Surrogate-model predictions

| Formula | Functional | Remark | Interfacial work of separation [J/m²] |
|---|---|---|---|
| GaSe(0001) [P-6m2]/rhombohedral CaSnO3(0001) | ML-estimated r2SCAN+rVV10 | - | 0.35 |
| cubic PaIr3(100)/hexagonal Hf3Al3C5(0001) | ML-estimated r2SCAN+rVV10 | - | 4.67 |
| tetragonal TiAl3(001)/monoclinic Bi2Ti4O11(100) | ML-estimated r2SCAN+rVV10 | this method failed a lab check: work of separation | 1.19 |
| I4/mmm SrGa4(112) on Fd-3m LaRu2(100) | ML-estimated r2SCAN+rVV10 | - | 2.43 |
| orthorhombic BaZnF4(010)/cubic PbS(100) | ML-estimated r2SCAN+rVV10 | - | 0.5 |
| P63/mmc Ta3AlC2(0001) on Immm Rb2PtS2(001) | ML-estimated r2SCAN+rVV10 | this method failed a lab check: work of separation | 0.64 |
| hexagonal Zr5Al3C(10-11)/rhombohedral Ni3S2(21-31) | ML-estimated r2SCAN+rVV10 | - | 3.18 |
| cubic NaCl(110)/rhombohedral InF3(01-12) | ML-estimated r2SCAN+rVV10 | - | 0.97 |
| P-3m1 Sc2C(0001) on Pm-3m MgPd(111) | ML-estimated r2SCAN+rVV10 | - | 2.9 |
| Pm-3m ScPt3(100) on I4/mmm NbGa3(112) | ML-estimated r2SCAN+rVV10 | - | 3.86 |
| I4/mcm V5Si3(101) on P4/mmm FePt(101) | ML-estimated r2SCAN+rVV10 | - | 4.33 |
| Pm-3n W(110) on Pmc21 ScAlN2(110) [wurtzite (10-10)] | ML-estimated r2SCAN+rVV10 | this method failed a lab check: work of separation | 3.52 |
| cubic NbN(100)/cubic Cr3Si(100) | ML-estimated r2SCAN+rVV10 | - | 4.05 |
| cubic LaSn3(110)/cubic LaTe(100) | ML-estimated r2SCAN+rVV10 | - | 1.1 |
| cubic BaMoO3(100)/tetragonal Ba2ZnN2(001) | ML-estimated r2SCAN+rVV10 | this method failed a lab check: work of separation | 3.82 |
| rhombohedral Ca2Pt3O8(0001)/hexagonal K3Bi(10-10) | ML-estimated r2SCAN+rVV10 | - | 1.17 |